A fitted model's guesses for materials that may not exist:

Calculations on Na₃Li₂IO₆ [#12] with ML-r2SCAN shifted to the HSE06 gap yield an α_dir(589 nm) of 0.0 per μm.

With ML-r2SCAN shifted to the HSE06 gap, we obtain for sodium calcium osmium oxide (Na₃Ca₂OsO₆) [#144] an α_dir(589 nm) of 0.0 per μm.

Calculations on Rb₆I₅Cl [#12] with ML-r2SCAN+rVV10 shifted to the HSE06 gap yield an α_dir(589 nm) of 0.0 per μm.

Calculations on Sn2SeS [P21] with ML-r2SCAN+rVV10 shifted to the HSE06 gap yield an α_dir(589 nm) of 15.8 per μm.

With ML-r2SCAN+rVV10 shifted to the HSE06 gap, we obtain for C₁₈H₂₀Hf₈O₂Pd [#2] an α_dir(589 nm) of 0.0 per μm.

Calculations on CsZn₄(AlO₃)₃ [#13] with ML-r2SCAN shifted to the HSE06 gap yield an α_dir(589 nm) of 0.0 per μm.

Calculations on Sr₂Ca₆Ag₈AsP₄N₃ [#187] with ML-r2SCAN+rVV10 shifted to the HSE06 gap yield an α_dir(589 nm) of 11.7 per μm.

Calculations on Ca₂OBr₂ [#12] with ML-r2SCAN+rVV10 shifted to the HSE06 gap yield an α_dir(589 nm) of 0.0 per μm.

Calculations on Mg₂Be₃(PO₄)₃(OH) [#37] with ML-r2SCAN shifted to the HSE06 gap yield an α_dir(589 nm) of 0.0 per μm.

Calculations on rubidium gold aluminum phosphide (Rb₄Au₂AlP) [#1] with ML-r2SCAN+rVV10 shifted to the HSE06 gap yield an α_dir(589 nm) of 18.8 per μm.

With ML-r2SCAN+rVV10 shifted to the HSE06 gap, we obtain for Rb2Li3I5 [Cmcm] an α_dir(589 nm) of 0.0 per μm.

With ML-r2SCAN+U shifted to the HSE06 gap, we obtain for lithium indium uranium bromide (LiInUBr₆) [#163] an α_dir(589 nm) of 0.0 per μm.